LaCa2Mg2 [Cmcm] by ML-r²SCAN (remark: probably metallic, and in good metals electrons carry most of the heat) => κ_min 0.46 W/mK
Cu2ZnB [C2/m] by ML-r²SCAN => interband contribution to ε_2 at 1 eV 28